magnesium germanide (Mg5Ge3) [P6_3/mcm], (11-22) face / ML-PBEsol / work function: 3.89 eV
Ca4LaInTa2O12 [P21] / ML-r2SCAN / mean lattice thermal conductivity with one isotope of each element at 300 K by the Boltzmann equation in r2SCAN: 2.33 W/(m K)